Machine-learning estimates, not calculations

Formula, Functional, Remark, Work of separation [J/m²]
Ti2GaC(0001) (P63/mmc) grown on Pt2Si(100) (I4/mmm), surrogate r²SCAN+rVV10, -, 4.7
YZn(110) (Pm-3m) grown on Cu(100) (Fm-3m), surrogate r²SCAN+rVV10, -, 2.94
Ce(111) in contact with orthorhombic perovskite-type LaGaO3(120), surrogate r²SCAN+rVV10, this method failed a lab check: a work of adhesion's change between two substrates, 2.47
ScB12(110) (Fm-3m) grown on RuAl(110) (Pm-3m), surrogate r²SCAN+rVV10, -, 4.76
I4/mmm TiGa3(101) on P-3m1 Zr5Te6(10-10), surrogate r²SCAN+rVV10, -, 1.81
Ru2Si(100) (Pnma) grown on Al(100) (Fm-3m), surrogate r²SCAN+rVV10, -, 4.79
P42/mnm MgH2(100) on Pnma GeS(100), surrogate r²SCAN+rVV10, -, 0.27
Pm-3n Mo3Ge(100) on I4/mmm OsAl2(001), surrogate r²SCAN+rVV10, this method failed a lab check: work of separation, 3.51
Nb5Se4(100) (I4/m) grown on PtS(001) (P42/mmc), surrogate r²SCAN+rVV10, this method failed a lab check: work of separation, 1.11
Rb2HgO2(001) (I4/mmm) grown on CaSnO3(01-12) (R-3), surrogate r²SCAN+rVV10, -, 0.87
PdCu3(110) (Pm-3m) grown on In(110) (I4/mmm), surrogate r²SCAN+rVV10, -, 2.7
Ru(0001) (P63/mmc) grown on GdNbO4(010) (C2/c), surrogate r²SCAN+rVV10, this method failed a lab check: work of separation, 1.13
TaN(11-20) (P-62m) grown on NbO(100) (Pm-3m), surrogate r²SCAN+rVV10, -, 5.05
PmPo(100) (Fm-3m) grown on Ta(100) (Im-3m), surrogate r²SCAN+rVV10, -, 2.44
ScAuSn(100) (F-43m) grown on Ga2Se3(010) (Cc), surrogate r²SCAN+rVV10, -, 1.11
TaGe2(0001) (P6222) grown on Pd(111) (Fm-3m), surrogate r²SCAN+rVV10, -, 4.14
VTc(110) (Pm-3m) grown on YRh2(110) (Fd-3m), surrogate r²SCAN+rVV10, -, 4.66
LuRh2(111) (Fd-3m) grown on BeSe(110) (F-43m), surrogate r²SCAN+rVV10, this method failed a lab check: work of separation, 1.59
HfC(100) (Fm-3m) grown on MoSe2(0001) (P63/mmc), surrogate r²SCAN+rVV10, this method failed a lab check: work of separation, 0.5
P-3m1 Sm2O2S(0001) on P213 RuSi(100), surrogate r²SCAN+rVV10, -, 1.67
Fe(110) in contact with fluorite-type CdF2(111), surrogate r²SCAN+rVV10, this method failed a lab check: a work of adhesion's change between two substrates, 1.24
Fd-3m La2Sn2O7(100) on P4/nmm BiOF(001), surrogate r²SCAN+rVV10, -, 0.84
I4/mmm Pa(101) on Pnma Ca2Si(011), surrogate r²SCAN+rVV10, this method failed a lab check: work of separation, 1.72
Sr3V2O8(01-12) (R-3m) grown on ZnAl2O4(100) (Fd-3m), surrogate r²SCAN+rVV10, -, 1.61